Learned estimates of DFT results for real and hypothetical materials (not first-principles results):

Within ML-DFT-r2SCAN, amorphous Fe68P20Co6B6 (remark: a learned potential made the glass) is found to have a dens. of 7.08 g cm⁻³.

non-crystalline 43.4HfO2-20.5Ta2O5-36.1SrO (mol%) was studied in ML-r²SCAN+rVV10 (remark: a learned potential made the glass), where its dens. equals 7.41 g cm⁻³.

non-crystalline Hf0.47P0.23Si0.16Ti0.14O1.08N0.69 was studied in ML-r²SCAN+rVV10 (remark: a learned potential made the glass), where its dens. equals 6.38 g cm⁻³.

non-crystalline Te39B40Ga21 was studied in ML-r²SCAN+rVV10 (remark: a learned potential made the glass), where its dens. equals 4.98 g cm⁻³.